# Values estimated by a neural network for known or invented materials (not simulated directly)

formula  symmetry  system  functional  remark  result
monoclinic NdNbO₄ (010)/tetragonal TeO₂ (100)  -  -  ML-r²SCAN+rVV10 with HSE06 band edges  4f levels left out  VBO (film relative to the substrate) -0.96 eV
a-Si–B–P–O (18.4 at.% Si, 12.5 at.% B, 3.8 at.% P and 65.2 at.% O)  -  -  ML-r²SCAN+rVV10  a learned potential made the glass  density (d) 2.12 g/cm³
triclinic Y₈Mn₂Al₆S₂₃  P1  -  ML-r²SCAN, quasi-harmonic to first order  -  average linear CTE at 300 K (r2SCAN) 9.9 ppm/°C
Ba5Al  P4/mmm  neutral Al vacancy, Al-rich  ML-r²SCAN  -  defect formation enthalpy ΔHf 0.56 eV
orthorhombic NaSb₃O₄F₂  Amm2  -  ML-r²SCAN  -  electron effective mass 0.68 mₑ
tetragonal Ta₅Cr₄Al  P4/mmm  -  ML-r²SCAN  -  modulus of rigidity 75 GPa
InAlN (12.5% In)/In₀.₀₆₂₅Al₀.₆₈₇₅Ga₀.₂₅N heterostructure, (10−10) orientation, at the in-plane lattice constant of AlN  -  -  ML-HSE06 + spin-orbit coupling  this method failed a lab check  CBO (second layer relative to the first layer) 0.02 eV
tetragonal AgAl₃As₂Te₂  P-4m2  N_{Te}  ML-r²SCAN+rVV10 with HSE06 band edges  further charges may be stable  trap level Et − Ev (0/-1) 0.09 eV
a-GeAsSeS (atomic ratio Ge:As:Se:S = 6:18:43:33)  -  -  ML-r²SCAN+D3  a learned potential made the glass  ΔEf -0.02 eV per atom
monoclinic SrLaSc₂Si₄RhS  Pm  -  ML-r²SCAN  -  modulus of rigidity 53 GPa
rhombohedral Sr₂AlNbO₆  R-3m  -  ML-r²SCAN  -  modulus of rigidity 86 GPa
rhombohedral Nb₃HfO₆  R-3  -  ML-HSE06  -  predicted Eg 1.83 eV